According to ML-hybrid DFT (HSE06), Mg_Na in KNaLiP7 (P-3, no. 147) (remark: further charges may be stable) has a transition level above valence band (+1/0) of 2.09 eV. According to ML-r²SCAN with hybrid band edges, amorphous Ho1O0.91N0.39 on monolayer MoTe2 (remark: a learned potential made the glass; this method failed a lab check; 4f levels left out) has an electron barrier of 2.18 eV. At the ML-hybrid DFT (HSE06) level, N_O in BaPdMoO6 (P312, no. 149) (remark: further charges may be stable) shows a transition level above valence band (0/-1) of 1.90 eV. According to ML-r²SCAN with HSE06 band edges, Vac_Cu in Sr9Cu2La4O14 (C2/m, no. 12) (remark: further charges may be stable) has a transition level above valence band (0/-1) of 0.88 eV. At the ML-DD-RSH-CAM level, Zn_Cd in CdBeTe2 (I-42d, no. 122) (remark: further charges may be stable) shows a transition level above valence band (0/-1) of 2.58 eV. At the ML-DFT (r2SCAN) level, V5Mo4Ni (P4/mmm, no. 123) shows a plasma frequency of 4.71 eV. At the ML-r²SCAN+rVV10 level, P21/c Ba2Bi2O5(100) on P-421m BaSe3(100) (remark: this method failed a lab check) shows a work of separation of 0.56 J/m². According to ML-r²SCAN on a learned potential's paths, sulfur vacancy migration in Chevrel-phase Mo3S4 (path: the easiest) has a migration barrier of 1.43 eV. According to ML-DFT (PBEsol), LaCu2Si4 (Pmm2, no. 25) has a formation energy of -0.37 eV/atom. According to ML-r²SCAN+rVV10, NbSi2(0001) with a Ni(001) overlayer (remark: this method failed a lab check) has a work of separation of 4.97 J/m². At the ML-DFT (r2SCAN) level, AlHf3C4 (Pm-3m, no. 221) shows a phonon-limited resistivity at 300 K of 17.2 μΩ cm. At the ML-DFT (r2SCAN) level, Zr3Cu4Si6 (I4/mmm) shows a plasma frequency of 3.24 eV. According to ML-r²SCAN+rVV10 with HSE06 band edges, P63/mmc MoS2(0001) on R-3c AlF3(11-20), fit 2 has a valence offset (film less substrate) of 6.97 eV. At the ML-DFT (r2SCAN) level, amorphous Mg-Sr-Si-O (cation ratio Mg:Sr:Si = 59:27:14) (remark: a learned potential made the glass) shows a formation energy of -2.93 eV/atom. According to ML-r²SCAN with hybrid band edges, GaN covered by a-Ga0.8Mg0.2Se1.4 (remark: a learned potential made the glass; this method failed a lab check) has an electron barrier of 0.86 eV. At the ML-DFT (r2SCAN) level, amorphous Zr-Co-P-B (34 at.% Co, 17 at.% P and 11 at.% B, balance Zr) (remark: a learned potential made the glass) shows a formation energy of -0.57 eV/atom.